Source of all values: a machine-learned model estimating the named method's output, not calculations or measurements. Some random noise has been added.

We report the ML-estimated HSE06 pair binding energy (neutral charge states, negative if unbound) for N substituting for Si with an extra Ag atom between lattice sites as its nearest neighbour in Si (Fd-3m) as 1.3 eV.
At the ML-estimated HSE06 level, the capture energy (drop in energy on adding one neutral interstitial to the neutral cluster) for the defect in germanium made by adding Pd at an interstitial site to the vacancy-dopant cluster Sn2V is 2.4 eV.
The ML-estimated HSE06 data give the pairwise binding energy for the nearest-neighbour configuration of one C atom in place of a host Ge atom and a single Zr interstitial in SiGe, ordered as zinc blende (the real alloy is random) (remark: all defects neutral) as 0.2 eV.
At the ML-estimated HSE06 level, the pair binding strength (energy by which the neutral pair lies below its separate neutral constituents) for Si (Fd-3m) with Mo on the Si sublattice sitting right next to the Ru interstitial is 1.54 eV.
Result for the Ti-on-Ge substitution next to Ca occupying one Ge site in Ge, ML-estimated HSE06 level, neutral-state binding energy: about 2.2 eV.
Going by ML-estimated HSE06, the complex binding energy (sum of the two neutral formation energies minus that of the neutral pair) for an extra Pd atom between lattice sites adjacent to Te on the Si sublattice in Si should be about 0.6 eV.
Going by ML-estimated HSE06, the pair binding energy (neutral charge states, negative if unbound) for a single N atom replacing Si adjacent to a single F atom replacing Ge in SiGe should be 2.1 eV.
Checked the ML-estimated HSE06 attachment energy (one extra neutral interstitial joining a neutral cluster, positive if bound) for an interstitial Co atom attached to a single MgV defect in Si (Fd-3m) and got 2.5 eV.
For interstitial Cu paired with the Nb interstitial at nearest-neighbour distance in SiGe, ordered as zinc blende (the real alloy is random), the neutral binding energy (referenced to the two isolated neutral defects, positive if pairing is favoured) expected from ML-estimated HSE06 is 0.96 eV.
For the defect in Ge made by adding an extra Co atom between lattice sites to the BV cluster (remark: all defects neutral), we find the ML-estimated HSE06 interstitial-to-cluster binding energy to be about 3.95 eV.
The short answer is that the ML-estimated HSE06 defect binding energy (pair and separate parts all uncharged, positive means bound) for O at an interstitial site next to the Fe_i defect in silicon is 0.1 eV.
The value we adopt for the ML-estimated HSE06 association energy (energy released on pairing, with all species neutral) of the 1NN complex of substitutional Ni with C at a site normally held by Ge in germanium is 0.70 eV.
For reference, the ML-estimated HSE06 association energy (energy released on pairing, with all species neutral) for the first-neighbour pair formed by P at a site normally held by Si and Mn occupying one Si site in SiGe, ordered as zinc blende (the real alloy is random) is 1.6 eV.
The value we adopt for the ML-estimated HSE06 total cluster binding energy of a complex of one vacancy and three Sb and one Mg on adjoining lattice sites in germanium (remark: all defects neutral) is about 6.4 eV.
Property: defect-pair binding energy (all species neutral, positive for attraction); system: Ge with a substitutional Na atom sitting right next to interstitial Ni; ML-estimated HSE06 value: 2.8 eV.
Result for a vacancy with two Ga on neighbouring lattice sites in silicon with interstitial Cr attached, ML-estimated HSE06 level, attachment energy (one extra neutral interstitial joining a neutral cluster, positive if bound): 2.1 eV.
